Machine-learning estimates, not calculations

At the ML-estimated r2SCAN+rVV10 level, hafnium germanate (001) on top of aluminum arsenate (101̄2) shows a work of separation of 1.67 J/m².
According to ML-estimated r2SCAN+rVV10, copper disulfide (110) on top of cubic cadmium sulfide (110) (remark: this method failed a lab check: work of separation) has a work of separation of 0.93 J/m².
At the ML-estimated r2SCAN+rVV10 level, Pt₆Si₅(001) on top of β-MoTe₂(001) shows a work of separation of 1.31 J/m².
At the ML-estimated r2SCAN+rVV10 level, Ba₂Nb₅O₉(001) on top of Ir₂Si(001) shows a work of separation of 1.94 J/m².
According to ML-estimated r2SCAN+rVV10, Fm-3m NaCl(110) on Pnma CaZrO3(001) has a work of separation of 1 J/m².
At the ML-estimated r2SCAN+rVV10 level, Fm-3m ThSe(100) on Immm V3B4(110) shows a work of separation of 2.62 J/m².
According to ML-estimated r2SCAN+rVV10, thorium monotelluride (100) on top of V₃B₂(110) has a work of separation of 4.3 J/m².
According to ML-estimated r2SCAN+rVV10, chromium germanium telluride (0001) on top of calcium fluoride (111) has a work of separation of 0.31 J/m².
At the ML-estimated r2SCAN+rVV10 level, NdGa₂(101̄2) on top of zirconium monotelluride (101̄0) shows a work of separation of 1.2 J/m².
According to ML-estimated r2SCAN+rVV10, N-ended ε-TaN-structured tantalum nitride (112̄1) covered by AgMg(110) (remark: this method has passed no lab check, and failed one on pairs that react) has a work of separation of 2.01 J/m².
At the ML-estimated r2SCAN+rVV10 level, dimolybdenum carbide (111) on top of lanthanum fluorosulfide (001) (remark: this method failed a lab check: work of separation) shows a work of separation of 1.66 J/m².
According to ML-estimated r2SCAN+rVV10, Cu₂MgSiS₄(010) on top of Y₃TaO₇(110) has a work of separation of 0.88 J/m².